Estimates from a network trained on simulations for real and hypothetical materials (not calculations).

compound	method	remark	result
Si0.28125Ge0.71875/Ge interface on a (001) In0.4375Ga0.5625As substrate	ML-HSE06 with spin–orbit coupling	this method failed a lab check	valence band offset (Si0.28125Ge0.71875 relative to Ge) -0.14 eV
Zn0.125Cd0.875S/Al0.875Ga0.125As0.9375P0.0625 on GaAs(001)	ML-HSE06 with spin–orbit coupling	this method failed a lab check	valence band offset (Zn0.125Cd0.875S relative to Al0.875Ga0.125As0.9375P0.0625) -1.02 eV
Zn0.3125Cd0.6875Se/Zn0.875Cd0.125S0.3125Se0.6875 interface on a (001) InP substrate	ML-HSE06 with spin–orbit coupling	this method failed a lab check	valence band offset (Zn0.3125Cd0.6875Se relative to Zn0.875Cd0.125S0.3125Se0.6875) 0.00 eV
In0.5Ga0.5As0.0625Sb0.9375/InSb on GaSb(001)	ML-HSE06 with spin–orbit coupling	this method failed a lab check	valence band offset (In0.5Ga0.5As0.0625Sb0.9375 relative to InSb) -0.19 eV
In0.0625Ga0.9375As/In0.3125Al0.6875As0.75P0.25 on Ge0.96875Sn0.03125(001)	ML-HSE06 with spin–orbit coupling	this method failed a lab check	valence band offset (In0.0625Ga0.9375As relative to In0.3125Al0.6875As0.75P0.25) 0.44 eV
In0.25Ga0.75Sb/In0.1875Al0.3125Ga0.5As0.375Sb0.625 interface on a (001) InAs substrate	ML-HSE06 with spin–orbit coupling	this method failed a lab check	valence band offset (In0.25Ga0.75Sb relative to In0.1875Al0.3125Ga0.5As0.375Sb0.625) 0.39 eV
InAs0.3125P0.6875/GaAs0.0625Sb0.9375 interface on a (001) InP substrate	ML-HSE06 with spin–orbit coupling	this method failed a lab check	valence band offset (InAs0.3125P0.6875 relative to GaAs0.0625Sb0.9375) -1.02 eV
GaAs/Cd0.3125Mg0.6875S0.0625Se0.9375 interface on a (001) InP substrate	ML-HSE06 with spin–orbit coupling	this method failed a lab check	valence band offset (GaAs relative to Cd0.3125Mg0.6875S0.0625Se0.9375) 1.56 eV
Hg0.4375Mg0.5625S0.5Se0.5/AlAs0.3125Sb0.6875 interface on a (001) In0.1875Al0.8125P substrate	ML-HSE06 with spin–orbit coupling	this method failed a lab check	valence band offset (Hg0.4375Mg0.5625S0.5Se0.5 relative to AlAs0.3125Sb0.6875) -1.58 eV
GaSb/In0.0625Al0.4375Ga0.5Sb interface on a (001) GaSb substrate	ML-HSE06 with spin–orbit coupling	this method failed a lab check	valence band offset (GaSb relative to In0.0625Al0.4375Ga0.5Sb) 0.17 eV
Si0.59375Ge0.40625/Si0.0625Ge0.9375 interface on a (001) Si0.75Ge0.25 substrate	ML-HSE06 with spin–orbit coupling	this method failed a lab check	valence band offset (Si0.59375Ge0.40625 relative to Si0.0625Ge0.9375) -0.57 eV
AlP0.5Sb0.5/Al0.4375Ga0.5625As0.75Sb0.25 on MgTe(001)	ML-HSE06 with spin–orbit coupling	this method failed a lab check	valence band offset (AlP0.5Sb0.5 relative to Al0.4375Ga0.5625As0.75Sb0.25) -0.22 eV
Zn0.75Mg0.25Se/Zn0.25Cd0.75S0.8125Se0.1875 interface on a (110) GaAs0.875Sb0.125 substrate	ML-HSE06 with spin–orbit coupling	this method failed a lab check	valence band offset (Zn0.75Mg0.25Se relative to Zn0.25Cd0.75S0.8125Se0.1875) 0.18 eV
InSb/In0.8125Al0.1875Sb interface on a (001) CdTe substrate	ML-HSE06 with spin–orbit coupling	this method failed a lab check	valence band offset (InSb relative to In0.8125Al0.1875Sb) 0.12 eV
GaAs0.375P0.5Sb0.125/Al0.75Ga0.25As on AlP(110)	ML-HSE06 with spin–orbit coupling	this method failed a lab check	valence band offset (GaAs0.375P0.5Sb0.125 relative to Al0.75Ga0.25As) 0.42 eV
AlSb/In0.8125Ga0.1875As0.4375Sb0.5625 interface on a (001) GaSb substrate	ML-HSE06 with spin–orbit coupling	this method failed a lab check	valence band offset (AlSb relative to In0.8125Ga0.1875As0.4375Sb0.5625) -0.31 eV
GaAs0.25Sb0.75/In0.8125Ga0.1875As0.8125Sb0.1875 on GaAs(001)	ML-HSE06 with spin–orbit coupling	this method failed a lab check	valence band offset (GaAs0.25Sb0.75 relative to In0.8125Ga0.1875As0.8125Sb0.1875) 0.33 eV
AlN/In0.3125Al0.6875N interface on a (0001) GaN substrate	ML-HSE06 with spin–orbit coupling	this method failed a lab check	valence band offset (AlN relative to In0.3125Al0.6875N) -0.52 eV
Al0.75Ga0.25As/In0.5625Al0.4375P interface on a (001) GaAs substrate	ML-HSE06 with spin–orbit coupling	this method failed a lab check	valence band offset (Al0.75Ga0.25As relative to In0.5625Al0.4375P) 0.29 eV
Al0.1875Ga0.8125Sb/In0.25Ga0.75As0.1875Sb0.8125 interface on a (001) GaAs0.125Sb0.875 substrate	ML-HSE06 with spin–orbit coupling	this method failed a lab check	valence band offset (Al0.1875Ga0.8125Sb relative to In0.25Ga0.75As0.1875Sb0.8125) -0.04 eV
Al0.0625Ga0.9375N/In0.3125Al0.6875N interface on a (0001) GaN substrate	ML-HSE06 with spin–orbit coupling	this method failed a lab check	valence band offset (Al0.0625Ga0.9375N relative to In0.3125Al0.6875N) -0.05 eV
In0.5Ga0.5As0.0625Sb0.9375/In0.125Al0.875Sb on InP0.625Sb0.375(001)	ML-HSE06 with spin–orbit coupling	this method failed a lab check	valence band offset (In0.5Ga0.5As0.0625Sb0.9375 relative to In0.125Al0.875Sb) 0.45 eV
AlP/Al0.9375Ga0.0625As0.5625P0.4375 interface on a (001) Al0.875Ga0.125P substrate	ML-HSE06 with spin–orbit coupling	this method failed a lab check	valence band offset (AlP relative to Al0.9375Ga0.0625As0.5625P0.4375) -0.49 eV
In0.0625Al0.9375As/Hg0.1875Cd0.8125S interface on a (001) Al0.6875Ga0.3125As substrate	ML-HSE06 with spin–orbit coupling	this method failed a lab check	valence band offset (In0.0625Al0.9375As relative to Hg0.1875Cd0.8125S) 0.78 eV